Estimated by a model fitted to DFT

With estimated r2SCAN+rVV10, we obtain for P-62m TaN(10-10) on Pnma Co2Si(001) a work per unit area to separate the interface into two free surfaces of 3.87 J/m².
Calculations on Pnma Cr3C2(101) on P63/mmc Ru(10-10) with estimated r2SCAN+rVV10 yield a work per unit area to separate the interface into two free surfaces of 5.68 J/m².
With estimated r2SCAN+rVV10, we obtain for Pm-3n V3Sn(100) on P-62m Pt2Ge(10-10) a work per unit area to separate the interface into two free surfaces of 4.08 J/m².
Calculations on P63mc BeO(0001)A on Pnma Sr2Si(100) with estimated r2SCAN+rVV10 yield a work per unit area to separate the interface into two free surfaces of 1.29 J/m².
Calculations on YPt3(110) (Pm-3m) on a HoHg(100) (Pm-3m) substrate with estimated r2SCAN+rVV10 yield a work per unit area to separate the interface into two free surfaces of 4.44 J/m².
Calculations on calcium(001)/titanium monoboride (101) (FeB type) with estimated r2SCAN+rVV10 (remark: this method has passed no lab check, and failed one on pairs that react) yield a reversible work per unit area to separate the interface into two free surfaces of 2.23 J/m².
Calculations on vanadium dihydride (110) (Fm-3m) on a ditungsten boride (211) (I4/mcm) substrate with estimated r2SCAN+rVV10 yield a work per unit area to separate the interface into two free surfaces of 4.26 J/m².
Calculations on Hf3AlN(001) (Cmcm) on a protactinium(101) (I4/mmm) substrate with estimated r2SCAN+rVV10 yield a work per unit area to separate the interface into two free surfaces of 3.51 J/m².
Calculations on R-3m Ti8C5(01-15) on Cmcm CaTi2O4(010) with estimated r2SCAN+rVV10 yield a work per unit area to separate the interface into two free surfaces of 3.37 J/m².
Calculations on P63/mmc Nb2GaC(0001) on R-3c TeO3(0001) with estimated r2SCAN+rVV10 (remark: this method failed a lab check: work of separation) yield a work per unit area to separate the interface into two free surfaces of 7.02 J/m².
With estimated r2SCAN+rVV10, we obtain for P4/mmm TiAlN2(001) [rock salt (100)] on P63/mmc NbSe2(0001) a work per unit area to separate the interface into two free surfaces of 1.97 J/m².
Calculations on sodium sulfide (111) (Fm-3m) on a tellurium dioxide (100) (P4_12_12) substrate with estimated r2SCAN+rVV10 yield a work per unit area to separate the interface into two free surfaces of 1.07 J/m².